Q: What does ML-r²SCAN+rVV10 give for amorphous Sn72Ge24Zn4 oxide (remark: a learned potential made the glass)?
A: The Young's modulus E is 111 GPa.

Task: estimate the ML model of a dielectric-dependent hybrid with spin–orbit coupling result for CaZr0.25Ti0.75O3/NaNbO3 on Sr0.5Pb0.5TiO3(001) (remark: this method failed a lab check).
Answer: ΔE_v (CaZr0.25Ti0.75O3 relative to NaNbO3) -0.05 eV